Estimates for ideal, clean interfaces

According to surrogate r²SCAN+rVV10, K(110)/orthorhombic perovskite-structured SrHfO₃(001) (remark: this method failed a lab check: a work of adhesion's change between two substrates) has a work of separation of 0.57 J/m². According to surrogate r²SCAN+rVV10, I41/amd Mo2N(101) on C2/m Ga4GeO8(001) (remark: this method failed a lab check: work of separation) has a work of separation of 2.91 J/m².